Estimates, from a fitted model

For each compound: ML-estimated band gap [eV]; ML-estimated Debye temperature [kelvin]; ML-estimated thermal conductivity [W/(m K)]; ML-estimated Young modulus [GPa]
K0.5Na0.5IO3 | 4.3 247 0.98 40.6
Sn0.4In0.6Bi2Te4 | 0.26 151 0.55 45.0
CsPbI0.8Br2.2 | 2.2 115 0.232 18.7
CsPbBr1.48Cl1.52 | 2.6 133 0.355 21.1
YO3 | 4.4 458 3.81 146
Ba7.6Pb0.4Sn4S15 | 2.3 203 0.74 43.9
cesium tetrafluoroberyllate | 9.6 191 1.01 25.3
BiSH0.48Br0.52 | 1.4 157 0.63 34.5
Na0.9K0.1I | 5.6 159 1.12 20.3
BaAgSbSe3 | 1.6 177 0.437 43.3
CaTi4CrPb4O18 | 2.6 345 1.42 106
Rb2Cr3S10 | 1.3 248 1.98 39.5
CoSbTe | 0.26 332 5.4 163
EuHgSiSe4 | 2.2 177 0.78 44.6
PrB(NbO4)2 | 4.0 442 2.10 141
InHg4As1.69Br4.31 | 2.0 122 0.351 25.3